Estimated by a model fitted to DFT

| compound | symmetry | case | theory | result |
|---|---|---|---|---|
| HfZrO4 | Pc | Si_Hf-Zn_Zr complex, an ordered alloy | surrogate HSE06 | energy released by the reaction Si_Hf(0) + Zn_Zr(-1) → Si_Hf–Zn_Zr(-1) 0.77 eV |
| polar orthorhombic HfO2 | - | nearest-neighbor pair of a missing O atom and Br on the O site | ML-estimated HSE06 | binding energy (positive if they attract) (Br_O(-1) + v_O(0) → Br_O–v_O(-1)) 0.95 eV |
| wurtzite GaN | - | nearest-neighbour pair of Ge occupying one Ga site and the Ga_i defect | ML-estimated HSE06 | defect-pair binding energy for Ge_Ga(+1) + Ga_i(+1) + 2 e⁻ → Ge_Ga–Ga_i(0) 0.37 eV |
| HfSiO4 | I41/amd | In on Hf's site next to N on O's site | ML-HSE06 | binding energy (positive if they attract) (In_Hf(-1) + N_O(+5) → In_Hf–N_O(+4)) 2.4 eV |